formula	space group	system	functional	remark	result
N in Co at 550 K	-	-	ML-r2SCAN meta-GGA	-	free energy of segregation to grain boundaries -0.64 eV
Ag23In23Ba3	C2/m	-	ML-r2SCAN meta-GGA	-	formation energy -0.16 eV per atom
Nb2Sr2O7	Fd-3m	-	ML-r2SCAN meta-GGA	-	mean lattice thermal conductivity with one isotope of each element at 300 K by the Boltzmann equation in r2SCAN 2.45 W/(m K)
Pd5O25As6	R-3	-	ML-r2SCAN+rVV10	-	formation energy -0.93 eV per atom
Na2Sb4Se7	C2/c	(112) surface	ML-r2SCAN+rVV10	-	surface energy 0.31 J/m²
Si/Ge0.25Si0.75 heterojunction grown on In0.1875Al0.8125P(001)	-	-	ML-HSE06 with spin–orbit coupling	this method failed a lab check	electron barrier from the first layer into the second 0.21 eV
Te0.59Zr0.41O2 glass	-	-	ML-r2SCAN with HSE06's shift	a learned potential made the glass; this method failed a lab check	predicted Tauc gap 3.81 eV
HgSe	P63/m	Hg_Se + Se_Hg antisite pair, charge: 0	ML-r2SCAN+rVV10	-	energy to exchange two nearby atoms 2.25 eV
Ba2CaSnSe4	P2/m	neutral Sn vacancy, Sn-rich	ML-r2SCAN+rVV10	-	formation energy 2.08 eV
AuLaS2	P21/m	(110) slab, from the bulk band edges	ML-r2SCAN meta-GGA	-	ionization energy 5.22 eV
AgNa3Fr8Sb4	Pnn2	-	ML-r2SCAN+rVV10	-	electron effective mass 0.192 electron masses
ZnPt	P4/mmm	(101) slab	ML-BEEF-vdW, on RPBE's structures	-	adsorption energy of H by BEEF-vdW -0.28 eV
GaLaTeO6	P-31c	-	ML-r2SCAN meta-GGA	without LO-TO splitting	highest zone-center phonon 733 cm⁻¹
MnCo3	P2/m	-	ML-r2SCAN meta-GGA	-	shear modulus 103 GPa
BL SnSb2Te4	-	-	ML-r2SCAN+rVV10	this method failed a lab check	work of separation 0.326 J/m²
ordered Ca4Al10.5In1.5ZnAg7	P6/mmm	(11-21) slab	ML-r2SCAN meta-GGA	-	work function 3.92 eV
P2/c YTaO4(001)/I-42d CuInSe2(103) interface	-	-	ML-r2SCAN+rVV10	this method failed a lab check	work of separation 0.67 J/m²
Ru(10-10)–single-layer GaS interface	-	-	ML-r2SCAN+rVV10 with HSE06 band edges	this method failed a lab check	electron barrier 0.90 eV
Cu3Au(111) on La2SiO5(100) (X1 oxyorthosilicate structure)	-	-	ML-r2SCAN+rVV10	this method failed a lab check	work of separation 0.91 J/m²
monolayer MoS2 on Zn(0001)	-	-	ML-r2SCAN+rVV10	-	unrelaxed work of separation 0.47 J/m²
CuSbP2H	I212121	temperature: 300	ML-r2SCAN+rVV10	-	mean lattice thermal conductivity with one isotope of each element at 300 K by the Boltzmann equation in r2SCAN 4.9 W/(m K)
LaCuI4	P4/nbm	(212) surface	ML-r2SCAN meta-GGA	-	ionization energy 5.83 eV
SnCaTe2	P63/mmc	-	ML-r2SCAN+rVV10	-	shear modulus 24.7 GPa
Pm-3m YZn(110) on P63/mmc Ti2AlC(0001), fit 2	-	-	ML-r2SCAN+rVV10	this method failed a lab check	work of separation 3.22 J/m²
InAgSiS4	I-4	missing S atom	ML-r2SCAN with HSE06 band edges	further charges may be stable	transition level above valence band (0/-1) 2.39 eV
AuCa2	Pnma	-	ML-DFT (PBEsol)	-	predicted band gap 0.00 eV
Hf2N2Se	Immm	missing Se atom	ML-DD-RSH-CAM	further charges may be stable	transition level above valence band (0/-1) 2.86 eV
MgAlAsS	R3m	(11-20) surface	ML-r2SCAN meta-GGA	-	ionization energy 5.66 eV
Ga16Co3Ba4	P4/mmm	-	ML-r2SCAN, quasi-harmonic to first order	-	mean linear thermal expansion at 300 K by r2SCAN 16.8 10⁻⁶/K
TiSi on InGaP2(110)	-	-	ML-r2SCAN meta-GGA	-	interface energy 0.69 J/m²
La2PGe2	Immm	-	ML-r2SCAN meta-GGA	-	predicted band gap 0.00 eV
ZnSc6Te2	Pnma	(102) slab	ML-r2SCAN meta-GGA	-	work function 3.30 eV